Compound & Symmetry & Case & Method & Result \\
\hline
Sr2CaMgO & P4/mmm & - & ML-r2SCAN+rVV10 & absorption of a small sphere in water (700 to 1350 nm) 15.1 μm²/μm³ \\
tetragonal Zr$_4$Fe$_3$Co$_{12}$Pt$_8$ & P-4m2 & - & ML-r2SCAN & states at Fermi level with spin-orbit coupling 0.521 per eV per atom \\
tetragonal Zr$_3$Mn$_2$Rh & P4/mmm & - & ML-r2SCAN & largest atomic moment 3.54 μB \\
rhombohedral PdIn$_2$Te & R-3m & - & ML-r2SCAN+rVV10 & interband ε2 (1 eV) 22.6 \\
cubic LaRh$_2$(110)/CrB-type TaB(111) junction, fit 2 & - & - & ML-r2SCAN+rVV10 & contact potential -0.53 eV \\
orthorhombic Pu$_2$AlTlTe$_4$ & Cmc2$_1$ & - & ML-r2SCAN+rVV10 shifted to the HSE06 gap & predicted onset above band gap 0.182 eV \\
monoclinic Rh$_8$SiBi$_2$ & C2/m & - & ML-r2SCAN & reflectance (633 nm) 66.1 % \\
monoclinic MnScTiO$_5$ & P2$_1$/c & 300 K & ML-r2SCAN+U & median speed (heat carriers) 3.53 km/s \\